# Approximate values from a learned model for real and hypothetical materials (not calculations)

Task: estimate the ML-r2SCAN+rVV10 with HSE06 band edges result for Al(111) on MgF₂(110) (remark: this method failed a lab check).
Answer: electron barrier 2.2 eV

Task: estimate the ML-r2SCAN+rVV10 with HSE06 band edges result for Ni₃N(101̄1) on SrTe(110) (remark: this method failed a lab check).
Answer: electron barrier 0.8 eV